compound; symmetry; functional; result
NbEr3C4; P-6m2; ML-r2SCAN meta-GGA; Young's modulus 229 GPa
Cr2MgO5; Cmcm; ML-HSE06 hybrid DFT; net moment 0.001 μB per atom